Output of a DFT surrogate for possibly hypothetical materials (not first-principles results).

Task: estimate the ML-r2SCAN+rVV10 with HSE06 band edges result for CuAu(101) on NaF(110) (rock salt structure).
Answer: n-type Schottky barrier 3.9 eV

Task: estimate the ML-r2SCAN+rVV10 with HSE06 band edges result for Re(0001) on a rhombohedral oxyfluoride-structured YOF(0001) substrate.
Answer: n-type Schottky barrier 3.0 eV

Q: What does ML-r2SCAN+rVV10 with HSE06 band edges give for Cu(111) on Si2N2O(110) (sinoite structure)?
A: The n-type Schottky barrier is 4.3 eV.

Task: estimate the ML-r2SCAN+rVV10 with HSE06 band edges result for RuAl(110) on a SrO-terminated cubic perovskite-structured SrTiO$_{3}$(001) substrate.
Answer: n-type Schottky barrier 0.7 eV